## YTe in contact with ZnS(110)
ML-r2SCAN with HSE06 band edges results
remark: this method failed a lab check
n-type Schottky barrier height: 0.95 eV

## TiPdGe in contact with AlP(001)
ML-r2SCAN with HSE06 band edges results
remark: this method failed a lab check
n-type Schottky barrier height: 0.58 eV

## ScAs in contact with InAlP₂(001)
ML-r2SCAN with HSE06 band edges results
remark: this method failed a lab check
n-type Schottky barrier height: 1.10 eV

## LaRh₂ in contact with AlN(000-1)
ML-r2SCAN with HSE06 band edges results
remark: this method failed a lab check
n-type Schottky barrier height: 2.63 eV